Learned estimates of DFT results for real and hypothetical materials (not simulated directly)

With ML-r²SCAN, we obtain for K1 Lu1 O8 W2 (No. 13) (remark: without LO-TO splitting) a highest-frequency Γ mode without LO–TO splitting of 951 cm^-1. Calculations on Ba1 Ge3 Ir1 O9 (No. 188) with ML-r²SCAN yield an εs of 9.5. Calculations on amorphous MgO–ZnO–WO3 (57 mol% MgO, 36 mol% ZnO, 7 mol% WO3) with ML-r²SCAN+rVV10 (remark: a learned potential made the glass) yield a mass density ρm of 4.48 g/cm^3. With ML-r²SCAN, we obtain for Ge9 La15 Pt7 (No. 11) a rigidity modulus of 28.5 GPa. With ML-r²SCAN+rVV10 with HSE06 band edges, we obtain for I on Te's site in Ag2In2TeSe3 (C2) (remark: further charges may be stable) an E(0/+) - E_VBM of 0.92 eV. With ML-r²SCAN, we obtain for S1 Sc8 (No. 51) an αV/3 at 300 K of 10.9 ppm/K. With ML-r²SCAN, we obtain for Ni54Au26B15P5 glass (at.%) (remark: a learned potential made the glass) an energy of formation ΔEf of -0.07 eV per atom. With ML-r²SCAN+rVV10 with HSE06 band edges, we obtain for a B2 SmRh(111) contact on orthorhombic AgCuS(001) (remark: this method failed a lab check; 4f levels left out) an electron Schottky barrier of 0.51 eV. Calculations on the Pt(001)–CaF2(110) interface with ML-r²SCAN+rVV10 (remark: this method failed a lab check) yield a work of separation of 0.61 J/m^2. With ML-r²SCAN, we obtain for the (0001) surface of Ba3Sb2O8 (R-3m) a fluorine adsorption energy calculated with the r²SCAN functional of 1.49 eV. With ML-r²SCAN, we obtain for Cu4 Li3 Nb3 O11 (No. 59) an E_f of -2.07 eV per atom. Calculations on the interface of Hg0.3125Zn0.5625Mg0.125S with AlSb0.0625As0.9375, strained to GaAs (001) with ML-HSE06 + spin-orbit coupling (remark: this method failed a lab check) yield a ΔEc (AlAs0.9375Sb0.0625 relative to Hg0.3125Zn0.5625Mg0.125S) of 0.66 eV. With ML-r²SCAN+rVV10, we obtain for K(110) on Al2O3(0001) (corundum structure) (remark: this method failed a lab check) a work of separation of 0.93 J/m^2. With ML-r²SCAN+rVV10, with HSE06's ε∞, we obtain for Mg4 Mn1 S1 Se4 (No. 4) an εs of 6.7. With ML-HSE06, we obtain for Cl vacancy in Y3O4Cl (Cmcm) (remark: further charges may be stable) an E(0/+) - E_VBM of 4.42 eV. Calculations on Ag1 Na1 Sr1 (No. 123) with ML-r²SCAN, quasi-harmonic to first order yield a r²SCAN orientation-averaged coefficient of linear thermal expansion at 300 K of 28.3 ppm/K. Calculations on the Mo(O) alloy at 600 K with ML-r²SCAN yield a Gibbs free energy of grain boundary segregation of -2.68 eV. Calculations on amorphous Ta2O5–ZrO2 (51.5 mol% Ta2O5, 48.5 mol% ZrO2) with ML-r²SCAN+rVV10 (remark: a learned potential made the glass) yield a mass density ρm of 7.07 g/cm^3. With ML-r²SCAN, we obtain for In2 O6 Yb5 (No. 162) a plasma frequency ωp of 1.62 eV. With ML-HSE06, we obtain for Rb2CoAgH6 (P-3m1) a high-frequency dielectric constant of 3.10. With ML-r²SCAN+rVV10 with HSE06 band edges, we obtain for ML MoSSe (S side down) supported on Nb2CS2 (remark: this method failed a lab check) an electron Schottky barrier of 1.20 eV. Calculations on the Co(0001)–Li2O(111) interface with ML-r²SCAN+rVV10 with HSE06 band edges yield an electron Schottky barrier of 5.21 eV. Calculations on amorphous Ge10As41Se49 (at.%) with ML-r²SCAN (remark: a learned potential made the glass) yield a dielectric constant κ (static) of 10.8. Calculations on a cubic ZrN(100) contact on cubic Rb2TeCl6(111) with ML-r²SCAN+rVV10 with HSE06 band edges (remark: this method failed a lab check) yield an electron Schottky barrier of 0.64 eV.